# Predictions of a model fitted to DFT for possibly hypothetical materials (not calculations)

According to ML-r2SCAN+rVV10 with HSE06 band edges, Fm-3m Li2O(111) on R-3m KDyS2(10-14), fit 2 (remark: 4f levels left out) has a valence band step from KDyS₂ to Li₂O of -0.90 eV.
According to ML-r2SCAN+U, Ba3Ti2PtO9 (Pnma) has a modulus of rigidity of 72 GPa.
According to ML-r2SCAN+U, In₂ZnV₃Ba₃F₁₉ (Imm2) has an effective mass of electrons of 16.5 mₑ.
According to ML-r2SCAN+rVV10, a film of Ga(010) on V-terminated V₃Si(001) (A15 structure) (remark: this method failed a lab check) has a work of interfacial separation per unit area of 3.05 J m-2.
At the ML-r2SCAN and r2SCAN+rVV10 level, Cd₂TeS (I-42d) shows a static dielectric constant of 10.0.
According to ML-r2SCAN+rVV10 with HSE06 band edges, Fe on Mg's site in MgHg2Te3 (Imm2) (remark: further charges may be stable) has a transition level ε(+1/0) measured from the VBM of 0.33 eV.
At the ML-r2SCAN+rVV10 level, glassy Ta₀.₅₈Ba₀.₄₂O₁.₈₇ (remark: a learned potential made the glass) shows a density ρ of 6.74 g/cm^3.
At the ML-r2SCAN+rVV10 level, In₂AgAsTe₂ (Cm) shows a modulus of rigidity of 16.9 GPa.
According to ML-HSE06 hybrid DFT, Zn₃O₂S (Pmc2₁) has a predicted energy band gap of 2.45 eV.
According to ML-r2SCAN+U, SrZn4Fe2O8 (R3m) has a modulus of rigidity of 35.0 GPa.
At the ML-r2SCAN+U level, RaCaFe2Te2O12 (P312) shows a bulk modulus B of 95 GPa.
At the ML-r2SCAN+rVV10 level, CuNaK₄O₃ (Immm) shows an E_form of -1.20 eV/atom.
At the ML-r2SCAN meta-GGA level, a (1 0 7)-oriented surface of Al₄FeMn₂Si₂ (I4/mmm) shows a surface energy γ of 1.75 J m-2.
At the ML-r2SCAN and r2SCAN+rVV10 level, Na2InGaS4 (C2) shows an ε_∞ of 4.42.
According to ML-r2SCAN+rVV10, CuZnSb (I-4c2) has an E_form of 0.02 eV/atom.
According to ML-r2SCAN meta-GGA, Na2BeF4 (P21/c) has an ε_∞ of 1.86.